Properties predicted by machine learning.

Formula	Functional	Remark	Result
LaScO3/PbTiO3 on YInO3(001)	an ML model of a dielectric-dependent hybrid with spin–orbit coupling	this method failed a lab check	barrier height for electrons going from LaScO3 to PbTiO3 -2.72 eV
LaGaO3/YInO3 heterostructure, coherently strained to (001)-oriented KTa0.5Nb0.5O3	an ML model of a dielectric-dependent hybrid with spin–orbit coupling	this method failed a lab check	barrier height for electrons going from LaGaO3 to YInO3 -0.54 eV
NaTa0.75Sb0.25O3/KTa0.75Sb0.25O3 heterostructure, coherently strained to (001)-oriented Sr0.5Pb0.5ZrO3	an ML model of a dielectric-dependent hybrid with spin–orbit coupling	this method failed a lab check	barrier height for electrons going from NaTa0.75Sb0.25O3 to KTa0.75Sb0.25O3 -0.22 eV
KNb0.25Sb0.75O3/PbTi0.25Ge0.75O3 on LSAT(001)	an ML model of a dielectric-dependent hybrid with spin–orbit coupling	this method failed a lab check	barrier height for electrons going from KNb0.25Sb0.75O3 to PbTi0.25Ge0.75O3 0.50 eV
BiLuO3/Ba0.5Sr0.5HfO3 heterostructure, coherently strained to (001)-oriented SrZr0.75Sn0.25O3	an ML model of a dielectric-dependent hybrid with spin–orbit coupling	this method failed a lab check	barrier height for electrons going from BiLuO3 to Ba0.5Sr0.5HfO3 1.15 eV
YScO3/Ba0.5Ca0.5Zr0.75Ge0.25O3 heterostructure, coherently strained to (001)-oriented Ca0.5Pb0.5ZrO3	an ML model of a dielectric-dependent hybrid with spin–orbit coupling	this method failed a lab check	barrier height for electrons going from YScO3 to Ba0.5Ca0.5Zr0.75Ge0.25O3 -1.30 eV
LaScO3/Ba0.5Sr0.5Sn0.25Ti0.75O3 heterostructure, coherently strained to (001)-oriented SrZrO3	an ML model of a dielectric-dependent hybrid with spin–orbit coupling	this method failed a lab check	barrier height for electrons going from LaScO3 to Ba0.5Sr0.5Sn0.25Ti0.75O3 -2.53 eV
K0.5Na0.5TaO3/Ba0.5Ca0.5TiO3 on PbHf0.5Ti0.5O3(001)	an ML model of a dielectric-dependent hybrid with spin–orbit coupling	this method failed a lab check	barrier height for electrons going from K0.5Na0.5TaO3 to Ba0.5Ca0.5TiO3 -0.25 eV
PbSn0.75Ti0.25O3/CaSnO3 heterostructure, coherently strained to (001)-oriented BiAl0.25Sc0.75O3	an ML model of a dielectric-dependent hybrid with spin–orbit coupling	this method failed a lab check	barrier height for electrons going from PbSn0.75Ti0.25O3 to CaSnO3 0.21 eV
KTa0.5Sb0.5O3/SrHfO3 heterostructure, coherently strained to (001)-oriented KNbO3	an ML model of a dielectric-dependent hybrid with spin–orbit coupling	this method failed a lab check	barrier height for electrons going from KTa0.5Sb0.5O3 to SrHfO3 1.54 eV
LaScO3/LaAl0.25In0.75O3 heterostructure, coherently strained to (001)-oriented SrZr0.25Hf0.75O3	an ML model of a dielectric-dependent hybrid with spin–orbit coupling	this method failed a lab check	barrier height for electrons going from LaScO3 to LaAl0.25In0.75O3 -0.72 eV
β-(Al0.625Ga0.375)2O3/β-Ga2O3 heterostructure, coherently strained to (−201)-oriented β-Al1.25In0.5Ga0.25O3	an ML model of a dielectric-dependent hybrid with spin–orbit coupling	this method failed a lab check	barrier height for electrons going from β-Al1.25Ga0.75O3 to β-Ga2O3 -1.01 eV